# Learned estimates of DFT results

Crystal, Space group, Functional, Result
CoCu2O2S2Sr2(001) surface, I4/mmm, ML-r2SCAN meta-GGA, predicted surface electronic gap 1.27 eV
GaMnRh, P-62m, ML-r2SCAN meta-GGA, square root of the mean-square Fermi velocity 4.39 ×10⁵ m/s
CaSr8Y3, P-31m, ML-r2SCAN meta-GGA, ν 0.262
As7Ba3Na4Te6Y, P2, ML-r2SCAN meta-GGA, elastic constant C44 17.2 GPa